According to ML-r²SCAN, Cr3 P3 Pd12 Pt13 Si2 [P6_3/mmc] has a reflectance (550 nm) of 57.7 %.